Output of a DFT surrogate for known or invented materials (not calculations):

| compound | method | unrelaxed interfacial cleavage energy [J/m^2] |
|---|---|---|
| Cu3Au(111)/WSi2N4 monolayer junction | ML-r2SCAN+rVV10 | 0.4 |
| AuAl2(111)/ZrS2 monolayer junction | ML-r2SCAN+rVV10 | 1.0 |
| In(001)/HfS2 monolayer junction | ML-r2SCAN+rVV10 | 0.5 |
| Ni(111)/TiS3 monolayer junction | ML-r2SCAN+rVV10 | 2.3 |
| Os(0001)/Bi2Te3 monolayer junction | ML-r2SCAN+rVV10 | 1.9 |
| Re(10-10)/ZrS3 monolayer junction | ML-r2SCAN+rVV10 | 4.9 |
| monolayer MoSSe (Se side down) on As(0001) | ML-r2SCAN+rVV10 | 0.3 |
| Ti(10-10)/MoSSe monolayer (S side down) junction | ML-r2SCAN+rVV10 | 4.6 |
| VN(100)/GaS monolayer junction | ML-r2SCAN+rVV10 | 0.5 |
| Ti(0001)/MoTe2 monolayer junction | ML-r2SCAN+rVV10 | 1.6 |
| monolayer GeS on VSe2 | ML-r2SCAN+rVV10 | 0.3 |
| 1T-TaS2/SnO monolayer junction | ML-r2SCAN+rVV10 | 0.2 |
| PdBi2/ZrNCl monolayer junction | ML-r2SCAN+rVV10 | 0.3 |
| CoSi2(110)/GaTe monolayer junction | ML-r2SCAN+rVV10 | 0.6 |
| Re(10-10)/HfS2 monolayer junction | ML-r2SCAN+rVV10 | 2.2 |
| VN(100)/PbI2 monolayer junction | ML-r2SCAN+rVV10 | 0.3 |
| Cu(110)/TiS3 monolayer junction | ML-r2SCAN+rVV10 | 1.5 |
| NbS2/HfSe2 monolayer junction | ML-r2SCAN+rVV10 | 0.3 |
| monolayer GeSe on Pd(100) | ML-r2SCAN+rVV10 | 2.9 |
| Rh(100)/WSSe monolayer (Se side down) junction | ML-r2SCAN+rVV10 | 1.4 |
| W(100)/PtTe2 monolayer junction | ML-r2SCAN+rVV10 | 3.2 |
| Ta2Se/GaSe monolayer junction | ML-r2SCAN+rVV10 | 0.3 |
| Al(110)/WSSe monolayer (Se side down) junction | ML-r2SCAN+rVV10 | 0.5 |
| CoSi2(111)/h-BN monolayer junction | ML-r2SCAN+rVV10 | 0.3 |